At the ML-r²SCAN level, tetragonal Ga4Au3PdBa2 (P-4m2, No. 115) shows an absorption cross section per unit volume of a small sphere in water from 700 to 1350 nm of 4.65 μm²/μm³.
According to ML-r²SCAN, trigonal PrSi8Mo15Pd2 (P3m1, No. 156) has an absorption cross section per unit volume of a small sphere in water from 700 to 1350 nm of 3.77 μm²/μm³.
At the ML-r²SCAN level, tetragonal Zn34Al3MgY3Ca (I-4m2, No. 119) shows an absorption cross section per unit volume of a small sphere in water from 700 to 1350 nm of 3.16 μm²/μm³.
According to ML-r²SCAN, orthorhombic Al3Rh2Y (Cmcm, No. 63) has an absorption cross section per unit volume of a small sphere in water from 700 to 1350 nm of 5.87 μm²/μm³.
According to ML-r²SCAN, monoclinic Zn2Pd4K3 (C2/m, No. 12) has an absorption cross section per unit volume of a small sphere in water from 700 to 1350 nm of 8.49 μm²/μm³.
At the ML-r²SCAN level, cubic SrSiSn3Rh6 (P2_13, No. 198) shows an absorption cross section per unit volume of a small sphere in water from 700 to 1350 nm of 4.63 μm²/μm³.
At the ML-r²SCAN level, triclinic Mo2HfSrN4 (P-1, No. 2) shows an absorption cross section per unit volume of a small sphere in water from 700 to 1350 nm of 5.30 μm²/μm³.
According to ML-r²SCAN, cubic AlCaV6 (Pm-3, No. 200) has an absorption cross section per unit volume of a small sphere in water from 700 to 1350 nm of 4.13 μm²/μm³.
At the ML-r²SCAN level, monoclinic NbIn5N6 (C2/m, No. 12) shows an absorption cross section per unit volume of a small sphere in water from 700 to 1350 nm of 10.4 μm²/μm³.
At the ML-r²SCAN level, tetragonal Pd4TbB4 (P4_2/nmc, No. 137) shows an absorption cross section per unit volume of a small sphere in water from 700 to 1350 nm of 5.91 μm²/μm³.
According to ML-r²SCAN, Sr3CuGe4Pd6Au3 (P2) has an absorption cross section per unit volume of a small sphere in water from 700 to 1350 nm of 6.29 μm²/μm³.
At the ML-r²SCAN level, tetragonal Pt9Zr2Sb (P4/mmm, No. 123) shows an absorption cross section per unit volume of a small sphere in water from 700 to 1350 nm of 2.73 μm²/μm³.
At the ML-r²SCAN level, hexagonal WPt3IrCr3 (P6_3mc, No. 186) shows an absorption cross section per unit volume of a small sphere in water from 700 to 1350 nm of 3.26 μm²/μm³.
According to ML-r²SCAN, orthorhombic Ga3Cu2RhZrHf2 (Amm2, No. 38) has an absorption cross section per unit volume of a small sphere in water from 700 to 1350 nm of 5.49 μm²/μm³.
At the ML-r²SCAN level, Au3GaZn2 (Fm-3) shows an absorption cross section per unit volume of a small sphere in water from 700 to 1350 nm of 2.43 μm²/μm³.
At the ML-r²SCAN level, cubic Cr4CuGeS8 (F-43m, No. 216) shows an absorption cross section per unit volume of a small sphere in water from 700 to 1350 nm of 2.93 μm²/μm³.